ML estimates for materials that may not exist (not simulated directly).

1. MnCuF₆ in P1̄, #2: ML-r2SCAN+U estimated gap slope with log volume 0.25 eV
2. Yb(SeO₃)F in P2₁/c, #14: ML-r2SCAN estimated gap slope with log volume -1.05 eV
3. GaSc₅O₈ in I4̄m2, #119: ML-r2SCAN+U estimated gap slope with log volume 4.59 eV
4. Mg₁₂Nb₂SbAs₃N₁₈ in C2/m, #12: ML-r2SCAN+rVV10 estimated gap slope with log volume -1.50 eV
5. CaMn2Si4O12 in P1: ML-r2SCAN+U estimated gap slope with log volume -0.35 eV
6. Mg3V4(PO4)6 in P-1: ML-r2SCAN+U estimated gap slope with log volume -0.26 eV
7. ordered Al₀.₅Ga₀.₅PO₄ in P222, #16: ML-r2SCAN+rVV10 estimated gap slope with log volume -1.42 eV
8. Ba₄ZrH₁₆IrO₁₆ in P2₁/c, #14: ML-r2SCAN estimated gap slope with log volume 0.40 eV
9. C10H8Cl2CdN2 in I4/mmm: ML-r2SCAN+rVV10 estimated gap slope with log volume 2.07 eV
10. La₂Ti₂TeSeO₅ in Pc, #7: ML-r2SCAN estimated gap slope with log volume 0.31 eV
11. HgAu₂O₄ in P6̄2c, #190: ML-r2SCAN estimated gap slope with log volume -1.34 eV
12. MnTi3O8 in R3: ML-r2SCAN+U estimated gap slope with log volume -5.02 eV
13. H7Se10 in R32: ML-r2SCAN+rVV10 estimated gap slope with log volume 1.23 eV
14. Hg₂Ni₂SeF₆ in Fd3̄m, #227: ML-r2SCAN+U estimated gap slope with log volume -2.83 eV
15. Ca₂SeBr₃ in I4₁/a, #88: ML-r2SCAN+rVV10 estimated gap slope with log volume 1.08 eV
16. Ca₂YbRuO₆ in P2₁/c, #14: ML-r2SCAN estimated gap slope with log volume 0.03 eV
17. Ba₃Ag₆SnPd₂S₁₂ in P1̄, #2: ML-r2SCAN+rVV10 estimated gap slope with log volume 1.94 eV
18. ZnHPO4·H2O in P-1: ML-r2SCAN+rVV10 estimated gap slope with log volume -2.75 eV
19. ZnAl₆SiP₈ in Imm2, #44: ML-r2SCAN estimated gap slope with log volume 1.95 eV
20. Er₂O₂S in P3̄m1, #164: ML-r2SCAN (remark: 4f levels left out) estimated gap slope with log volume -2.62 eV
21. HgC₁₀Y₂H₈Cl₂ in Cmmm, #65: ML-r2SCAN+rVV10 estimated gap slope with log volume 2.44 eV
22. Tb₂O₂S in P3̄m1, #164: ML-r2SCAN (remark: 4f levels left out) estimated gap slope with log volume -2.58 eV
23. TlAsSe₂ in P2₁/m, #11: ML-r2SCAN+rVV10 estimated gap slope with log volume 1.88 eV
24. KAl₂PSe₂ in C2/c, #15: ML-r2SCAN estimated gap slope with log volume 0.38 eV
25. Sr₂Lu₂O₅ in Fmm2, #42: ML-r2SCAN estimated gap slope with log volume -0.60 eV
26. Zn₃Co₂Mo₃PHO₁₃ in P1̄, #2: ML-r2SCAN+U estimated gap slope with log volume 2.25 eV
27. NaBiO₃ in R3̄, #148: ML-r2SCAN estimated gap slope with log volume -2.06 eV
28. Al₂Se₂S in Imm2, #44: ML-r2SCAN+rVV10 estimated gap slope with log volume 2.43 eV
29. MgHf₄O₉ in C2/m, #12: ML-r2SCAN estimated gap slope with log volume -0.18 eV
30. BaYAlTiO₆ in Pc, #7: ML-r2SCAN estimated gap slope with log volume -2.16 eV
31. C₈H₂₀Br₄N₂Pb in P2₁/c, #14: ML-r2SCAN+rVV10 estimated gap slope with log volume 1.14 eV
32. Cu₂HgO₄ in P4₂/mmc, #131: ML-r2SCAN+U estimated gap slope with log volume 0.61 eV